Surrogate-model predictions

Compound	Space group	System	Method	Remark	Result
GeO2	-	diffusing B interstitials in the +1 charge state, α-quartz	ML-predicted r2SCAN	-	activation energy for migration 1.76 eV
β-Si3N4	-	Sr on Si's site next to a vacancy of N	ML-HSE06	-	binding energy (positive if they attract) (between neutral defects) 5.04 eV
α-quartz SiO2	P3221	Ga substituting for O next to an extra, interstitial H atom	ML-predicted HSE06	-	pair binding energy (Ga_O(-1) + H_i(+1) → Ga_O–H_i(0)) 3.19 eV
zinc-blende SiC	-	single N interstitial directly beside the Mg_C substitutional defect	ML-estimated HSE06	-	reaction energy gain for Mg_C(-1) + N_i(0) → Mg_C–N_i(-1) 1.86 eV
SiGe	F-43m	I_int with charge +1, ordered zinc-blende	ML-HSE06	-	long-range migration barrier 1.69 eV
ZrSiO4	I41/amd	S interstitial, q = +2, zircon-type	estimated HSE06	-	migration barrier 1.37 eV
In0.5Ga0.5As, with In and Ga in alternate (001) planes (the real alloy is mostly random)	-	nearest-neighbor pair of phosphorus in place of one arsenic atom and a lithium atom occupying a gallium site	ML-HSE06	shallow levels aren't counted	CBM-referenced depth of ε(-1/-2) 0.29 eV
zinc-blende InP	-	complex of Ga at a P site and a N atom at an interstitial site	surrogate HSE06	shallow levels aren't counted	+3/+1 ionization level above the VBM 0.22 eV
wurtzite GaN	-	gallium atom occupying a nitrogen site paired with a vacant nitrogen site	surrogate HSE06	shallow levels aren't counted	0/-1 thermodynamic level (from VBM) 2.48 eV
silicon	-	B_Si-Pd_Si complex	estimated HSE06	-	pair binding energy (B_Si(-1) + Pd_Si(+2) → B_Si–Pd_Si(+1)) 0.71 eV
hafnon (hafnium silicate)	-	vanadium interstitial complexed with In on the Si site	ML-HSE06 hybrid DFT	-	pair binding energy for EF = Ev + Eg/2 (positive = bound) 1.26 eV
HfZrO4	Pc	substitutional Ag on the Zr site immediately neighbouring the Hf vacancy, an ordered alloy	ML-HSE06	shallow levels aren't counted	position of the -4/-5 level above the VBM 2.3 eV
β-Ga2O3	-	one Ta atom in place of a host Ga atom as a nearest neighbour of interstitial Ga	estimated HSE06	-	binding energy for Ta_Ga(0) + Ga_i(+1) → Ta_Ga–Ga_i(+1) 0.69 eV
ceria (CeO2)	Fm-3m	C_O-C_O complex	ML-predicted HSE06	shallow levels aren't counted	thermodynamic +6/+4 level above the valence band 1.56 eV
bulk 2H-WS2	-	complex of La occupying one W site and a single Hf atom replacing W at nearest-neighbour separation	ML-estimated HSE06	shallow levels aren't counted	thermodynamic +1/0 level above the valence band 0.08 eV
bixbyite Y2O3	-	Mo on Y's site next to Zr on Y's site	ML-predicted HSE06	-	binding energy (positive if they attract) (Fermi level at mid-gap) -0.05 eV
rutile SnO2	P42/mnm	substitutional silicon on the oxygen sublattice beside aluminum replacing a tin atom	surrogate HSE06	shallow levels aren't counted	position of the +3/+1 level above the VBM 2.05 eV
orthorhombic Si2N2O	-	Sr on the Si site paired with Ta replacing a Si atom	surrogate HSE06	-	charge-conserving binding energy for Sr_Si(-2) + Ta_Si(-1) → Sr_Si–Ta_Si(-3) -0.54 eV
bixbyite Sc2O3	-	F substituting for O and a single P atom replacing Sc side by side	ML-predicted HSE06	-	binding energy (positive if they attract) (between neutral defects) 0.96 eV
monoclinic HfO2	-	Sr occupying one Hf site with a single Si atom replacing O as its nearest neighbour	ML-predicted HSE06	-	binding energy with pair and constituents neutral 5.22 eV
InGaZnO4	P2/m	Ba_Zn-Be_In complex, an ordered alloy	ML-predicted HSE06	-	binding energy of the complex formed via Ba_Zn(+1) + Be_In(+1) → Ba_Zn–Be_In(+2) 1.22 eV
In2O3	Ia-3	interstitially diffusing Co in charge state 0, bixbyite	ML-r2SCAN	-	migration enthalpy 0.67 eV
α-Al2O3	-	one Na atom in place of a host Al atom next to one Ga atom in place of a host Al atom	ML-predicted HSE06	shallow levels aren't counted	location of ε(-1/-2) above the valence band edge 1.56 eV
monoclinic ZrO2	P21/c	W_Zr-Y_Zr complex	ML-predicted HSE06	shallow levels aren't counted	0/-1 level, VBM-referenced 3.74 eV
YF3	Pnma	interstitial Ge atom [+4], orthorhombic	ML-estimated r2SCAN	-	migration barrier 2.02 eV
rhombohedral LaAlO3	R-3c	complex of Be on the La site and interstitial Na	surrogate HSE06	-	neutral binding energy 5.5 eV
bulk 2H-MoS2	-	nearest-neighbour pair of the Be_Mo substitutional defect and P substituting for S	ML-HSE06	-	Fermi-level-dependent binding energy at the conduction band's bottom -0.95 eV
zinc-blende GaAs	-	-2 state of Br_As + V_As complex	ML-predicted HSE06	-	diffusion barrier 2.75 eV
WSe2	P63/mmc	interstitial Cr diffusion, bulk 2H, charge +2	surrogate HSE06	-	hopping barrier for long-range diffusion 1.11 eV
TiO2	I41/amd	phosphorus migration by the vacancy mechanism, anatase, on O's site, paired with a vacancy of O, charge +1	ML-predicted r2SCAN	-	migration barrier 2.07 eV
ZnSe	F-43m	+1 state of diffusing Pt interstitials, zinc-blende	surrogate r2SCAN	-	hopping barrier for long-range diffusion 0.36 eV
BN	F-43m	Na at a site normally held by B and a single C atom replacing N on neighbouring sites	ML-HSE06	-	binding energy for C_N(-1) + Na_B(0) → C_N–Na_B(-1) 1.4 eV